Surrogate-model predictions

{"compound": "RbBr(100) on top of tetragonal ZrO2(001)", "method": "surrogate r²SCAN+rVV10", "work of separation per unit area [J/m^2]": 0.42}
{"compound": "In(110) on top of Nb2Se(100)", "method": "surrogate r²SCAN+rVV10", "work of separation per unit area [J/m^2]": 1.42}